Estimates from a network trained on simulations for real and hypothetical materials (not simulated directly)

ML-DFT-HSE06 predicts that tetragonal RuVCuSn (P4/nmm) has a predicted band-gap energy of 0.00 eV.